Surrogate-model predictions

* 3C-silicon carbide (space group No. 216), diffusion of Si-site Ta via Si vacancies, singly negative: ML-r2SCAN migration barrier 4.46 eV
* α-quartz germanium dioxide (space group No. 152), W interstitial migration, net charge 0: ML-predicted r2SCAN migration barrier 1.65 eV
* wurtzite beryllium oxide (space group No. 186), diffusion of Be-site Fe via Be vacancies, doubly negative: ML-predicted r2SCAN migration barrier 2.25 eV
* HfO2 (space group P21/c), Ru migration by the interstitial mechanism, monoclinic, charge +2: surrogate r2SCAN migration barrier 3.62 eV
* θ-alumina (space group No. 12), diffusion of O-site P via O vacancies, singly negative: ML-estimated HSE06 migration barrier 4.42 eV
* tetragonal zirconia (space group No. 137), In interstitial migration, singly positive: ML-HSE06 migration barrier 1.25 eV
* diamond-cubic carbon (space group No. 227), Zn interstitial migration, doubly positive: ML-predicted HSE06 migration barrier 1.36 eV
* β-gallium oxide (space group No. 12), diffusion of O-site Te via O vacancies, doubly positive: surrogate r2SCAN migration barrier 2.84 eV
* rutile tin dioxide (space group No. 136), Ti interstitial migration, doubly positive: ML-r2SCAN migration barrier 1.16 eV
* wurtzite aluminum nitride (space group No. 186), O interstitial migration, doubly positive: estimated HSE06 migration barrier 2.45 eV
* zinc blende ZnS (space group No. 216), Br interstitial migration, triply positive: ML-r2SCAN migration barrier 1.13 eV
* rhombohedral lanthanum aluminate (space group No. 167), S interstitial migration, doubly negative: ML-predicted r2SCAN migration barrier 1.25 eV
* ZnO (space group P63mc), N migration by the interstitial mechanism, wurtzite, charge -1: surrogate r2SCAN migration barrier 1.57 eV
* diamond-cubic germanium (space group No. 227), diffusion of Ge-site K via Ge vacancies, singly positive: surrogate HSE06 migration barrier 1.94 eV
* fluorite-type calcium fluoride (space group No. 225), diffusion of Ca-site B via Ca vacancies, singly negative: ML-predicted r2SCAN migration barrier 1.38 eV
* zinc blende cadmium telluride (space group No. 216), Hf interstitial migration, doubly positive: ML-r2SCAN migration barrier 1.2 eV
* In2O3 (space group Ia-3), Ru migration by the interstitial mechanism, bixbyite, charge +3: surrogate r2SCAN migration barrier 1.74 eV
* diamond-cubic silicon (space group No. 227), diffusion of Si-site vanadium via Si vacancies, doubly negative: ML-r2SCAN migration barrier 1.71 eV
* orthorhombic yttrium fluoride (space group No. 62), Cu interstitial migration, doubly positive: ML-estimated HSE06 migration barrier 1.56 eV
* zinc blende gallium phosphide (space group No. 216), N interstitial migration, net charge 0: ML-r2SCAN migration barrier 1.31 eV
* zinc blende aluminum arsenide (space group No. 216), diffusion of As-site F via As vacancies, singly negative: ML-estimated r2SCAN migration barrier 2.57 eV
* zircon-type ZrSiO$_4$ (space group No. 141), diffusion of O-site Br via O vacancies, singly positive: ML-predicted r2SCAN migration barrier 4.18 eV
* WSe2 (space group P63/mmc), B migration by the interstitial mechanism, bulk 2H, charge +1: ML-estimated HSE06 migration barrier 1.23 eV
* rock salt titanium carbide (space group No. 225), diffusion of C-site Mg via C vacancies: estimated r2SCAN migration barrier 4.56 eV